MgSnGe2Se4 (P-4m2) by ML-r2SCAN+rVV10 => predicted energy gap 0.00 eV
titanium aluminum palladium oxide Ti6Al2Pd9O13 (R-3m) by ML-DFT-PBEsol => predicted energy gap 0.00 eV